Surrogate-model predictions (not simulated directly):

- CoGa₃ on top of CdSe (0001): ML-r²SCAN with HSE06 band edges (remark: this method failed a lab check) electron barrier -0.16 eV
- film of RbSmS₂ (0001) (R3̄m) on SrTiO₃ (110) (Pm3̄m): ML-r²SCAN+rVV10 (remark: this method failed a lab check) work of separation 0.27 J/m²
- B5 Ba1 Na1 O9 (P2₁/c): ML-HSE06 predicted band gap 6.99 eV
- melt-quenched amorphous B–P–O (17.4 at.% B, 16.1 at.% P and 66.4 at.% O): ML-r²SCAN with HSE06's shift (remark: a learned potential made the glass; this method failed a lab check) predicted Tauc gap 7.64 eV
- BL ScBrSe: ML-r²SCAN+rVV10 (remark: this method failed a lab check) work of separation 0.223 J/m²
- (1 0 2̄) H1 O8 V3 surface (P2₁/m): ML-r²SCAN+rVV10 surface energy 0.31 J/m²
- melt-quenched amorphous Zn–Ga–W–O (26.2 at.% Zn, 11 at.% Ga, 5.1 at.% W and 57.8 at.% O): ML-r²SCAN (remark: a learned potential made the glass) static dielectric constant 13.2
- crystalline Re₃Ru in contact with a-Al₂O₃: ML-r²SCAN (remark: a learned potential made the glass) unrelaxed work of separation 1.72 J/m²